All results below come from a machine-learned surrogate that estimates what the named method would give; none is a calculation or measurement. Some random noise has been added.

For the 1NN complex of Zn on a host lattice site with S at a site normally held by Si in silicon, ML-estimated HSE06 gives the defect binding energy (pair and separate parts all uncharged, positive means bound) as 3.07 eV.
If ML-estimated HSE06 is used for Cd at a site normally held by Ge and Sc on the Ge sublattice in adjacent positions in the SiGe lattice, the resulting neutral complex binding energy is 0.7 eV.
The ML-estimated HSE06 result for the pair stabilization energy (energy saved by combining two neutral defects into a neutral complex) of the 1NN complex of Y at a site normally held by Si with the Mg_Si substitutional defect in SiGe is 0.8 eV.
This section concerns the nearest-neighbour pair of one S atom in an interstitial position and substitutional Al in Si (Fd-3m), whose defect-pair binding energy (all species neutral, positive for attraction) in ML-estimated HSE06 is 0.9 eV.
ML-estimated HSE06 puts the binding energy for the nearest-neighbour configuration of Te at a site normally held by Si and the Ga_Si substitutional defect in Si (remark: all defects neutral) at 2.1 eV.
The neutral complex binding energy for an interstitial Ni atom and W on the Si sublattice on neighbouring sites in SiGe, according to ML-estimated HSE06, is about 1.2 eV.
If ML-estimated HSE06 is used for a single vanadium interstitial held at a complex of one vacancy and four Se on adjoining lattice sites in Si (remark: all defects neutral), the resulting binding energy of the added interstitial is 0.2 eV.
Note on the Bi-on-Si substitution and Br at a site normally held by Si side by side in Si (Fd-3m): neutral binding energy (referenced to the two isolated neutral defects, positive if pairing is favoured) with ML-estimated HSE06 is 1.3 eV.
Note on the 1NN complex of the Cu-on-Si substitution with a single Li atom replacing Ge in SiGe (F-43m) (remark: all defects neutral): defect-pair binding energy with ML-estimated HSE06 is 1.3 eV.
Going by ML-estimated HSE06, the trapping energy (energy released when the neutral cluster binds one more neutral interstitial) for germanium containing one B atom in an interstitial position attached to a vacancy whose nearest neighbours include two Mg should be 2.8 eV.
Modelling a dopant-vacancy complex of composition B4V in germanium with ML-estimated HSE06, one finds that the total binding energy (energy released on assembling the neutral cluster from isolated neutral defects) is -0.1 eV.
ML-estimated HSE06 | an interstitial Zr atom held at a cluster of one Al substituted next to a vacancy in germanium | sequential binding energy (energy with which the preformed neutral cluster holds one further neutral interstitial) | 2.7 eV
